Mg2VRh5B2 in P4/mbm by ML-r²SCAN, quasi-harmonic to first order → r²SCAN orientation-averaged coefficient of linear thermal expansion at room temperature 9.0 ppm/K